Output of a DFT surrogate for possibly hypothetical materials (not first-principles results):

Task: estimate the ML-r2SCAN+rVV10 with HSE06 band edges result for I4/m Ti5Te4(110) on P4/nmm SnO(001) (remark: this method failed a lab check).
Answer: electron Schottky barrier -0.23 eV

Task: estimate the ML-r2SCAN with hybrid band edges result for the a-Si0.8Sc0.2O1.9/1L-MoSe2 interface (remark: a learned potential made the glass; this method failed a lab check).
Answer: ΔEc (Si0.8Sc0.2O1.9 minus MoSe2) 2.47 eV

Q: What does ML-r2SCAN and r2SCAN+rVV10 give for GaInS3 [Cmc21]?
A: The high-frequency relative permittivity is 5.98.

Q: What does ML-r2SCAN give for Ge2Mo13W3N26 [R3]?
A: The compression modulus is 199 GPa.

Q: What does ML-r2SCAN with HSE06 band edges give for a N_{Ge} center in Zr3GeO8 [I-42m] (remark: further charges may be stable)?
A: The acceptor ionization energy (0/-1) is 2.91 eV.

Q: What does ML-r2SCAN+U give for LaWO5 [C2/c]?
A: The estimated energy band gap is 1.32 eV.

Q: What does an ML model of the study of adsorption in HSE06 (starting from r2SCAN's structures) give for the (001) facet of W3Te [P4/nmm]?
A: The hybrid-DFT (HSE06) adsorption energy for *H is 0.35 eV.

Q: What does ML-r2SCAN give for Co3Sc2Th2Te7 [P-6m2]?
A: The shear modulus G is 34.2 GPa.

Task: estimate the ML-HSE06 result for Mg2HfLa2Cs4Te9 [I-42d].
Answer: estimated energy band gap 2.46 eV

Task: estimate the ML-r2SCAN result for ZnAgSr [C2/m].
Answer: shear modulus G 14.8 GPa

Task: estimate the ML-r2SCAN+rVV10 result for a TiTe2 contact to 1L-h-BN.
Answer: unrelaxed interfacial cleavage energy 0.25 J m-2

Q: What does ML-r2SCAN with HSE06 band edges give for a Mn_{Mg} center in B3 MgS (remark: further charges may be stable)?
A: The (+1/0) donor level above the valence band is 0.70 eV.

Task: estimate the ML-r2SCAN+rVV10 result for GaLiSe2 [Pca2_1].
Answer: compression modulus 39.0 GPa

Q: What does ML-r2SCAN give for the (310) facet of Fe12Al3Sc9Ge2B7 [Pm-3m]?
A: The E_surf is 1.98 J m-2.

Q: What does ML-r2SCAN+rVV10 give for K2Sb2PtSe5 [P-1] (remark: without LO-TO splitting)?
A: The top zone-centre optical mode is 237 cm-1.

Q: What does ML-r2SCAN give for a neutral N vacancy in Y4NS3 [Cmmm] (N-rich)?
A: The defect formation energy is 4.20 eV.

Q: What does ML-r2SCAN+rVV10 give for SnO4 [I4_1/amd]?
A: The average electron effective mass is 0.87 m_e.

Q: What does ML-r2SCAN give for FePrB4 [I4/mmm]?
A: The plasma frequency is 1.66 eV.

Q: What does ML-HSE06 give for As vacancy in Ca2ZnAsP [P21/m] (remark: further charges may be stable)?
A: The acceptor ionization energy (0/-1) is 1.15 eV.

Q: What does ML-r2SCAN give for F solute in Pd at 600 K?
A: The grain boundary segregation free energy is -0.70 eV.

Task: estimate the ML-r2SCAN+rVV10 result for Y7V2Te10WC [Pmm2].
Answer: estimated energy band gap 0.00 eV

Q: What does ML-r2SCAN+rVV10, averaged at 300 K give for RuCrRb2C4O12 [P-1]?
A: The average effective mass of holes is 12.5 m_e.

Task: estimate the ML-r2SCAN+rVV10 result for ZrTlLiBr6 [P-31c].
Answer: effective mass of a hole (m*h) 0.68 m_e